# Properties predicted by machine learning for real and hypothetical materials

Crystal  Symmetry  System  Theory  Remark  Result
Si19.9La11.7Y7.4O45.7N15.2 glass  -  -  an ML model of a learned potential  -  density 4.50 g/cm³
triclinic TlRb2Ge3F9  P1  -  ML-DFT (r2SCAN)  -  electronic permittivity 2.58
cubic BeMg15S16  I-43m  sulfur vacancy (VS), in the growth limit that most favours this defect  ML-r2SCAN with HSE06 band edges  further charges may be stable  formation energy with Fermi level in mid gap 1.42 eV
tetragonal HgFr2Cl4  P-4  -  ML-r2SCAN+rVV10  -  bulk modulus 15.0 GPa
Re3Ti on amorphous SiO2  -  -  ML-DFT (r2SCAN)  a learned potential made the glass  unrelaxed work of separation 2.28 J/m²
indium boron magnesium oxide glass (In0.6B0.36Mg0.04O1.48)  -  -  ML-r2SCAN+rVV10  a learned potential made the glass  Young's modulus 93 GPa
orthorhombic SnGeS3  Pnma  germanium vacancy (VGe), in the growth limit that most favours this defect  ML-r2SCAN+rVV10 with HSE06 band edges  further charges may be stable  formation energy with Fermi level in mid gap 1.56 eV
tetragonal Ir2TbP2  P4/nmm  -  ML-DFT (r2SCAN)  -  shear modulus 75 GPa
amorphous Y60Ge40 oxynitride with 27% N  -  -  an ML model of a learned potential  -  density 4.80 g/cm³
monoclinic CrBa2F8  C2/m  -  ML-r2SCAN+U  -  predicted band gap 1.04 eV
rhombohedral BeSrO2(2-1-13)  R3  -  ML-r2SCAN+rVV10  -  surface energy 1.17 J/m²
tetragonal Cr4TlLa7O24  I41/acd  -  ML-r2SCANh  -  formation energy -2.85 eV per atom
silicon lanthanum magnesium aluminum oxide glass (Si0.45La0.27Mg0.16Al0.12O1.645)  -  -  ML-DFT (r2SCAN)  a learned potential made the glass  formation energy -3.20 eV/atom
rhombohedral InZnAsTe  R3m  substitutional nitrogen on the tellurium site (NTe)  ML-r2SCAN+rVV10 with HSE06 band edges  further charges may be stable  transition level above valence band (0/-1) 0.03 eV
Ti2Cu3 deposited on β-Ga2O3 (100)  -  -  ML-r2SCAN with HSE06 band edges  this method failed a lab check  electron barrier 0.13 eV
monoclinic Ca3As2S8  P2/m  -  ML-r2SCAN+rVV10  -  shear modulus 13.2 GPa